Surrogate-model predictions

The S–vacancy pair moving on the As sublattice in AlAs in F-43m (zinc-blende, neutral) was studied in surrogate r2SCAN, where its migration barrier equals 2.56 eV.

The N_O-Te_O associate in α-SnO in P4/nmm was studied in ML-estimated HSE06, where its E_bind (N_O′ + Te_O× ⇌ (N_O-Te_O)′, > 0 is attractive) equals 0.12 eV.

Within ML-predicted HSE06, Ag on Hf's site next to Sc on Hf's site in monoclinic HfO2 in P21/c is found to have an E_bind (Fermi level at the host's own trapped hole's level, > 0 is attractive) of 0.51 eV.

Bi on C's site next to O on Si's site in 3C-SiC in F-43m was studied in estimated HSE06, where its E_bind (Bi_C• + O_Si• ⇌ (Bi_C-O_Si)••, > 0 is attractive) equals 1.59 eV.

B on Be's site next to P on O's site in wurtzite BeO in P63mc was studied in ML-estimated HSE06 (remark: shallow levels aren't counted), where its (+3/+4) level relative to the valence band maximum equals 1.03 eV.

The P_Al-Ti_Al associate in sapphire (Al2O3) was studied in estimated HSE06, where its E_bind (P_Al′′ + Ti_Al× ⇌ (P_Al-Ti_Al)′′, > 0 is attractive) equals 0.95 eV.

The Y–vacancy pair moving on the C sublattice in C in Fd-3m (diamond-cubic, -1 charge state) was studied in surrogate r2SCAN, where its migration barrier equals 8.93 eV.

The Ge_Zr-Sb_Zr associate in monoclinic ZrO2 was studied in ML-predicted HSE06, where its E_bind (Ge_Zr× + Sb_Zr′ ⇌ (Ge_Zr-Sb_Zr)′, > 0 is attractive) equals 0.35 eV.

Within surrogate HSE06, K on Cd's site next to interstitial Mn in zinc-blende CdTe in F-43m is found to have an E_bind (K_Cd′ + Mn_i• ⇌ (K_Cd-Mn_i)×, > 0 is attractive) of 0.49 eV.

Within ML-HSE06, the Al_Ga-F_i associate in beta-Ga2O3 is found to have an E_bind (Fermi energy at the conduction band edge, > 0 is attractive) of 0.14 eV.

Sn migration by the interstitial mechanism in Sc2O3 in Ia-3 (bixbyite, charge +4) was studied in surrogate r2SCAN, where its migration barrier equals 2.19 eV.

The Be_i-Mn_i associate in wurtzite GaN in P63mc was studied in estimated HSE06 (remark: shallow levels aren't counted), where its (+1/+2) level relative to the valence band maximum equals 2.88 eV.